R-3m LiRhO2(0001) on Pnma Ca2Si(100) was studied in ML-r2SCAN+rVV10 with HSE06 band edges, where its valence offset (film less substrate) equals -2.89 eV.
Within ML-r2SCAN+rVV10 with HSE06 band edges, cubic PbSe(110) on orthorhombic K₂Se₃(100) is found to have a valence offset (film less substrate) of 0.96 eV.
orthorhombic PtF₄(100) on cubic Mg₂Sn(110), coincidence cell 2 was studied in ML-r2SCAN+rVV10 with HSE06 band edges, where its valence offset (film less substrate) equals -2.17 eV.
quartz-type AlAsO₄(0001) on hexagonal LaSeF(0001) was studied in ML-r2SCAN+rVV10 with HSE06 band edges, where its valence offset (film less substrate) equals -3.53 eV.
Within ML-r2SCAN+rVV10 with HSE06 band edges, rhombohedral MgCO₃(101̄4) on hexagonal MoSe₂(0001), coincidence cell 2 is found to have a valence offset (film less substrate) of -3.23 eV.
Within ML-r2SCAN+rVV10 with HSE06 band edges, tetragonal AlGaAs₂(100) [zincblende (110)] on loellingite FeAs₂(010) is found to have a valence offset (film less substrate) of 0.15 eV.
Within ML-r2SCAN+rVV10 with HSE06 band edges, hexagonal InGaO₃(112̄0) on cubic Ge(110), coincidence cell 2 is found to have a valence offset (film less substrate) of -3.33 eV.
P-3m1 BaMg2P2(10-11) on P-3m1 BaMg2Bi2(0001) was studied in ML-r2SCAN+rVV10 with HSE06 band edges, where its valence offset (film less substrate) equals -1.19 eV.
Within ML-r2SCAN+rVV10 with HSE06 band edges, F-43m GaP(110) on P-62m CaAgP(10-10) is found to have a valence offset (film less substrate) of -1.15 eV.
Within ML-r2SCAN+rVV10 with HSE06 band edges, trigonal MgBe₂N₂(0001) on trigonal CaMg₂N₂(0001) is found to have a valence offset (film less substrate) of -0.63 eV.
cubic CdS(100) on rhombohedral BaNiF₆(112̄0) was studied in ML-r2SCAN+rVV10 with HSE06 band edges, where its valence offset (film less substrate) equals 3.08 eV.
cubic K₂SiF₆(111) on trigonal Nd₂O₂S(0001) was studied in ML-r2SCAN+rVV10 with HSE06 band edges (remark: 4f levels left out), where its valence offset (film less substrate) equals -4.79 eV.